Estimated by a model fitted to DFT

Compound	Symmetry	Case	Method	Remark	CBM-referenced depth of ε(-3/-4) [eV]
α-Al2O3	R-3c	Si_Al-W_Al complex	surrogate HSE06	shallow levels aren't counted	0.03